Ba2PSbN4 in I-42m, (110) surface / ML-r²SCAN / surface energy 0.45 J/m^2
Li3(S2O7)(HSO4) in P21/c / ML-r²SCAN / estimated electronic band gap 6.82 eV
monoclinic lutetium oxide fluoride (LuOF) in P2$_{1}$/m, temperature: 300 / ML-r²SCAN / isotropic average of the lattice thermal conductivity tensor at 300 K without isotopic disorder (phonon Boltzmann equation, r2SCAN meta-GGA) 9.6 W/m·K
trigonal Ba$_{7}$ZnS$_{12}$O$_{32}$ in P$\bar{3}$m1 / ML-r²SCAN / m$_{e}$* 5.1 m₀
triclinic Mg$_{5}$ZnSb$_{4}$ (1$\bar{1}$0) surface in P$\bar{1}$ / ML-r2SCAN+rVV10 / surface energy 0.53 J/m^2
triclinic CsH$_{4}$F$_{5}$ in P$\bar{1}$ / ML-r²SCAN / m$_{e}$* 0.56 m₀
hexagonal zirconium (Zr) in P6$_{3}$/mmc, isolated Y solute atom / ML-r²SCAN / solution energy relative to the elemental solute 0.35 eV
a-Zr$_{0.94}$Si$_{0.06}$O$_{1.56}$N$_{0.3}$ / ML-r2SCAN+rVV10 (remark: a learned potential made the glass) / formation energy E$_{f}$ -3.28 eV per atom
hexagonal Mg$_{3}$SrNb$_{2}$O$_{9}$ in P6$_{3}$/m / ML-HSE / ε$_{∞}$ 3.40
cubic MnCu$_{4}$Sn (311) surface in F$\bar{4}$3m / ML-r²SCAN / surface energy 1.44 J/m^2
tetragonal SeO$_{2}$(100)/cubic BaO(100) interface, lattice match 2 / ML-r2SCAN+rVV10 (remark: this method failed a lab check) / work of separation per unit area 0.38 J/m^2
HoCu₄Al₈ in I4/mmm, Al/Cu site exchange, charge: 0 / ML-r²SCAN / close anti-site pair energy 0.50 eV
orthorhombic BaSrWO$_{5}$ in Pnma / ML-r²SCAN / estimated electronic band gap 3.20 eV
FeCoGa2 in I-4m2 / ML-r2SCAN, quasi-harmonic to first order / r²SCAN orientation-averaged coefficient of linear thermal expansion at 300 K 13.7 ppm/°C
cubic Cs$_{2}$NaScBr$_{6}$ in Fm$\bar{3}$m / ML-HSE / estimated electronic band gap 4.55 eV
Zn(10$\bar{1}$0)/ML MoTe$_{2}$ / ML-r2SCAN+rVV10 with HSE06 band edges (remark: this method failed a lab check) / n-type Schottky barrier 0.61 eV
triclinic ErCrI$_{3}$F$_{3}$ in P$\bar{1}$ / ML-HSE (remark: 4f levels left out) / estimated electronic band gap 1.48 eV
monoclinic K$_{3}$Ga(CN)$_{6}$ in P2$_{1}$/c / ML-r²SCAN / ε$_{∞}$ 2.18
Fe2CoRu in Fm-3m, (111) surface / ML-r²SCAN / electron work function 4.18 eV
GaAl2As3 in Cc, V on Al's site / ML-HSE (remark: further charges may be stable) / trap level E$_{t}$ − E$_{v}$ (+/0) 0.01 eV
Ta$_{2}$Co/In$_{2}$AsP(001) interface / ML-r2SCAN with HSE06 band edges (remark: this method failed a lab check) / n-type Schottky barrier 0.05 eV
P-62m Yb3Si5(10-10) on F-43m GaP(100) / ML-r2SCAN+rVV10 with HSE06 band edges (remark: this method failed a lab check) / n-type Schottky barrier 1.33 eV
Li3Zn4TaSe4S4 in P-4 / ML-HSE / estimated electronic band gap 2.36 eV
triclinic LiMn(IO$_{3}$)$_{4}$ in P$\bar{1}$ / ML-r2SCAN+rVV10 / hole effective mass m$_{p}$* 17.1 m₀